formula	space group	case	theory	ionization energy [eV]
BeNaP	P-6m2	(0001) surface, from the bulk band edges	ML-HSE06	1.83